Compound; Space group; System; Theory; Result
Rh2Ru2O7; Fd-3m; (110) surface; ML-BEEF-vdW, on RPBE's structures; ΔE_OOH* (BEEF-vdW) 3.21 eV
LaLiTeS; P2_1/c; (110)-oriented surface; an ML model of the study of adsorption in HSE06+D4 (starting from r²SCAN+rVV10's structures); S adsorption energy (HSE06+D4) -0.33 eV
GeRu4S7; P-3m1; (11-20)-oriented surface; ML-r2SCAN; meta-GGA (r2SCAN) adsorption energy for *O 0.51 eV
NaGeNbO5; Pnma; (301) surface; ML-RPBE; RPBE adsorption energy of NH3 -0.95 eV